Neural-network predictions for real and hypothetical materials (not calculations).

[ML-r²SCAN] Na3LiSr2F8 in C2/m: predicted band gap Eg = 7.2 eV